Approximate values: calculated results with some random noise added.

The approximate r2SCAN (VASP, unrelaxed, k points: 4, spin orbit: False) prediction for the bulk-to-site segregation energy of the antimony dopant replacing silicon at site 3 of atomic plane 4 (coordinated by 4 Si) at the interface between silicon and amorphous Ni0.50Si0.50, sample 4 is about -0.5 eV.
Checked the approximate HSE06 (VASP, unrelaxed, spin orbit: False) bulk-to-site segregation energy for an amorphous Ti0.50Si0.50 contact on Si (wide sample 10) with In in place of the Si atom at site 10 in the film (adjacent to 4 Ti and 3 Si) and got about -2.09 eV.
The approximate r2SCAN (VASP, relaxed, force limit: 0.01) functional places the bulk-to-site segregation energy for S for Ge in the film (site 8, with 9 Ti as neighbours) at a contact of amorphous Ti0.62(Si,Ge)0.38 on Si0.5Ge0.5, sample 3 at -3.1 eV.
Entry for the aluminum dopant replacing silicon at site 4 of atomic plane 3 (coordinated by 4 Si) at the interface between silicon and amorphous Ti0.50Si0.50, sample 17: approximate r2SCAN (VASP, relaxed) bulk-to-site segregation energy = about -1.39 eV.
According to approximate HSE06+SOC, the bulk-to-site segregation energy for the Sb_Si defect coordinated to 2 Ti and 2 Si at site 4 in plane 1 of Si/a-Ti0.50Si0.50 junction sample 8 equals -1.79 eV.
With approximate HSE06+SOC, the bulk-to-site segregation energy for the As_Si defect at film site 8 of Si/a-Ti0.62Si0.38 interface sample 1 (coordination environment: 6 Ti, 2 Si) is -0.6 eV.
The table lists the approximate HSE06+SOC bulk-to-site segregation energy for B_Ge at the a-Ti0.50(Si,Ge)0.50/Si0.5Ge0.5 contact (plane 4, site 3, 3 Ge + 1 Si neighbours, sample 3) as -0.54 eV.
Approximate r2SCAN (VASP, relaxed) | the gallium dopant replacing silicon at site 1 of atomic plane 2 (coordinated by 4 Si) at the interface between silicon and amorphous Ti0.50Si0.50, sample 23 | bulk-to-site segregation energy | -0.65 eV
Modelling As for Si in plane 4 (site 1, with 4 Si as neighbours) at a contact of amorphous Ti0.50Si0.50 on Si, wide sample 5 with approximate r2SCAN (VASP, relaxed), one finds that the bulk-to-site segregation energy is about -0.4 eV.
Our approximate r2SCAN (VASP, relaxed, k points: 4, spin orbit: False) estimate of the bulk-to-site segregation energy for In for Si in plane 2 (site 4, with 1 Hf and 4 Si as neighbours) at a contact of amorphous Hf0.50Si0.50 on Si, sample 4 is -1.7 eV.
Density functional theory with approximate HSE06+SOC puts the bulk-to-site segregation energy for the Ga-doped a-Ti0.50(Si,Ge)0.50/Si0.5Ge0.5 contact (wide sample 7, dopant on Si site 1 in plane 2, coordination: 2 Ge + 2 Si) at about -0.5 eV.
As for an amorphous Ti0.50Si0.50 contact on Si (wide sample 10) with C in place of the Si atom at site 10 in the film (adjacent to 4 Ti and 3 Si), the bulk-to-site segregation energy with approximate r2SCAN (VASP, relaxed) comes out at 1.26 eV.
